Machine-learning estimates, not calculations

F-43m CdTe(110) on P-43m Cu3NbS4(110); ML-predicted r2SCAN+rVV10; ideal work of separation (W_sep) 0.6 J m⁻²